Read every value below as a machine-learned estimate of what the stated method would give, not as a calculation or measurement. Some random noise has been added.

Density functional theory with ML-r2SCAN puts the segregation energy (negative when the best interface site is more stable than a site inside the semiconductor) for an interstitial W atom at an interface site in the amorphous Al0.5Ca0.5O0.91N0.23/Si3Ge(001) stack (remark: an idealized interface; a learned potential made the glass) at -0.9 eV.
As for the 1NN complex of the In_Ga substitutional defect with the Ga vacancy in GaP (F-43m) (remark: all defects neutral), the defect-pair binding energy with ML-HSE06 comes out at 0.2 eV.
The ML-r2SCAN value of the impurity-modified work of separation for the Cr(110)/Pd2Si(10-11) (Fe2P structure) interface after the addition of 3.5 Cl atoms per square nanometre (remark: not checked against measurements) is 1.1 J/m2.
Our ML-HSE06 estimate of the neutral-pair binding energy for SiC (F-43m) with the H_i defect sitting right next to an extra Mo atom between lattice sites is 2.0 eV.
